Within ML-r2SCAN, SrIn$_4$NiF$_{16}$ (No. 2) is found to have a frequency of the strongest IR mode of 418 cm^-1.

Lu2O2(O2) (P21/c) was studied in ML-PBEsol+U, where its frequency of the strongest IR mode equals 315 cm^-1.

Within ML-r2SCAN, InOCN (Pnnm) is found to have a frequency of the strongest IR mode of 2327 cm^-1.

Within ML-r2SCAN, Y$_2$Hf$_2$O$_5$Se$_2$ (No. 139) is found to have a frequency of the strongest IR mode of 477 cm^-1.

Within ML-r2SCAN+U and HSE06, SnAl$_2$TeO$_8$ (No. 65) is found to have a frequency of the strongest IR mode of 502 cm^-1.

Within ML-r2SCAN+rVV10 and r2SCAN, Na$_2$Sc$_{21}$Nb$_2$Te$_{34}$ (No. 2) is found to have a frequency of the strongest IR mode of 190 cm^-1.

Within ML-r2SCAN, Ba$_6$Al$_2$W$_3$O$_{18}$ (No. 14) is found to have a frequency of the strongest IR mode of 387 cm^-1.

Within ML-r2SCAN, BaLu$_2$Si$_2$O$_7$F$_2$ (No. 2) is found to have a frequency of the strongest IR mode of 926 cm^-1.

Within ML-r2SCAN, Zn$_3$Ga$_2$Te$_6$ (No. 146) is found to have a frequency of the strongest IR mode of 184 cm^-1.

Within ML-r2SCAN+rVV10 and HSE06, SrMn2Sb2 (P-3m1) is found to have a frequency of the strongest IR mode of 181 cm^-1.

Within ML-r2SCAN, Ca$_3$Mg$_2$Te$_2$O$_{15}$ (No. 2) is found to have a frequency of the strongest IR mode of 536 cm^-1.

Within ML-r2SCAN+rVV10 and r2SCAN, Ba$_6$Al$_8$GeTe$_{16}$ (No. 5) is found to have a frequency of the strongest IR mode of 297 cm^-1.

ThSrI6 (P-31c) was studied in ML-r2SCAN+rVV10 and r2SCAN, where its frequency of the strongest IR mode equals 132 cm^-1.

Ra$_3$CaSi$_8$O$_8$N$_8$ (No. 1) was studied in ML-r2SCAN, where its frequency of the strongest IR mode equals 872 cm^-1.

BiP$_3$O$_9$ (No. 20) was studied in ML-r2SCAN, where its frequency of the strongest IR mode equals 1089 cm^-1.

Within ML-r2SCAN+U and HSE06, CaVFe$_2$P$_4$O$_{16}$ (No. 22) is found to have a frequency of the strongest IR mode of 983 cm^-1.